Estimated by a model fitted to DFT

Compound & Method & Remark & Work of separation [J/m²] \\
\hline
orthorhombic Ni$_{3}$B (010) on CsCl-type YAg (110) & estimated r2SCAN+rVV10 & - & 3.93 \\
Im-3m Mo(111) on Fd-3m C(111) & estimated r2SCAN+rVV10 & this method failed a lab check: work of separation & 5.65 \\
N-terminated Ta$_{2}$N ($\bar{1}$2$\bar{1}$1)–Co (0001) interface & estimated r2SCAN+rVV10 & this method has passed no lab check, and failed one on pairs that react & 3.78 \\
tetragonal CuAl$_{2}$ (110) on face-centered cubic Rh (100) & estimated r2SCAN+rVV10 & - & 5.47 \\
orthorhombic Sr$_{2}$SnS$_{4}$ (010) on cuprite Cu$_{2}$O (110) & estimated r2SCAN+rVV10 & - & 1.36 \\
CaCu5-type YCo$_{5}$ (11$\bar{2}$1) on cubic MgAu (110) & estimated r2SCAN+rVV10 & - & 2.61 \\
face-centered cubic Rh (100) on NaCl-type KI (110) & estimated r2SCAN+rVV10 & this method failed a lab check: work of separation & 0.84 \\
body-centered cubic Ta (110) on pyrite-type PdAs$_{2}$ (100) & estimated r2SCAN+rVV10 & - & 3.63 \\
hexagonal Mg (10$\bar{1}$0) on orthorhombic InBr (010) & estimated r2SCAN+rVV10 & this method failed a lab check: work of separation & 0.45 \\
BaO (110)–V (110) interface & estimated r2SCAN+rVV10 & this method failed a lab check: a work of adhesion's change between two substrates & 1.84 \\
Fm-3m LaBi(100) on Fm-3m ThSe(100) & estimated r2SCAN+rVV10 & - & 0.73 \\
ZrN (001)–CuAu (101) interface & estimated r2SCAN+rVV10 & this method has passed no lab check, and failed one on pairs that react & 2.34 \\
Im-3m Ta(111) on Fm-3m Pt(100) & estimated r2SCAN+rVV10 & - & 6.67 \\
P21/m TaSe3(10-2) on Fm-3m LiI(110) & estimated r2SCAN+rVV10 & this method failed a lab check: work of separation & 0.22 \\
A15 W (111) on β-Co (100) & estimated r2SCAN+rVV10 & - & 5.02 \\
B1 ThSe (100) on tetragonal MoB (001) & estimated r2SCAN+rVV10 & - & 2.56 \\
Fm-3m PtIn2(111) on Cmcm ZrSi(010) & estimated r2SCAN+rVV10 & - & 1.59 \\
I4/mmm VNi3(001) on Pm-3m MgPd(100) & estimated r2SCAN+rVV10 & - & 3.84 \\
P21/c Co2Al9(101) on Fm-3m TaN(100) & estimated r2SCAN+rVV10 & - & 2.44 \\
Im-3m W(110) on I-42d CuGaSe2(110) & estimated r2SCAN+rVV10 & this method failed a lab check: work of separation & 2.49 \\
face-centered cubic Pt (110) on orthorhombic Cs$_{2}$P$_{3}$ (001) & estimated r2SCAN+rVV10 & this method failed a lab check: work of separation & 0.67 \\
P42/mnm IrO2(101) on P6/mmm ThIr5(0001) & estimated r2SCAN+rVV10 & - & 4.13 \\
Chevrel-phase Mo$_{3}$Te$_{4}$ (11$\bar{2}$0) on hexagonal CuS (0001) & estimated r2SCAN+rVV10 & - & 0.57 \\
tetragonal CoGa$_{3}$ (001) on bcc Cs (100) & estimated r2SCAN+rVV10 & - & 1.25 \\